Surrogate-model predictions

Q: What does ML-HSE06 give for the first-neighbour pair formed by Be occupying one Ga site and interstitial H in hexagonal GaN?
A: The binding energy (positive if they attract) (between neutral defects) is 4.43 eV.

Task: estimate the ML-HSE06 hybrid DFT result for vanadium substituting for silicon next to a cobalt interstitial defect in 4H-SiC (remark: shallow levels aren't counted).
Answer: trap level E<sub>t</sub> − E<sub>v</sub> (1+/0) 1.44 eV